A (0001) slab of Al₆GaIn₈AgO₂₄ (P3m1) (from the bulk band edges) was studied in ML-DFT (r2SCAN), where its ionization potential (IP) equals 6.83 eV.

A (001) slab of NiNbHf₂ (P4/mmm) was studied in ML-DFT (r2SCAN), where its surface energy σ equals 1.96 J/m².

Within ML-DFT (r2SCAN), a (110) slab of Ru₂ScCa (Fm3̄m) is found to have a surface energy σ of 1.09 J/m².

Within ML-r2SCAN+rVV10, amorphous La55Al22Hf12As11 oxynitride with 38% N (remark: a learned potential made the glass) is found to have a gravimetric density of 6.04 g/cm³.

SnRh₂La (R3̄m) was studied in ML-DFT (r2SCAN) (remark: without LO-TO splitting), where its highest-frequency Γ mode without LO–TO splitting equals 201 cm^-1.

tricopper silicide (Pnma) was studied in ML-r2SCAN, quasi-harmonic to first order, where its mean linear thermal expansion coefficient at 300 K from r2SCAN equals 16.8 10⁻⁶/K.

monolayer PtSe2 on TiN(100) was studied in ML-r2SCAN+rVV10, where its unrelaxed work of separation W_sep equals 1.02 J/m².

GaCuICl₃ (P1) was studied in ML-r2SCAN+rVV10, where its hole effective mass m_h* equals 6.5 m₀.

Within ML-r2SCAN+U+rVV10, Pd₄Ni₄Tl₇NaCl₂₄ (P1̄) is found to have an estimated band gap of 1.31 eV.

A W-for-Ta substitution (WTa) in TaRhSr₄O₈ (Cmmm) was studied in ML-hybrid DFT (HSE06) (remark: further charges may be stable), where its charge-state transition level (+1/0) referenced to the VBM equals 2.28 eV.

Within ML-r2SCAN+rVV10, 1L SnO/Rh(111) is found to have an unrelaxed work of separation W_sep of 2.33 J/m².

Sr2Mg3Ag4Al (P-4m2) was studied in ML-DFT (r2SCAN), where its B_0 equals 47.1 GPa.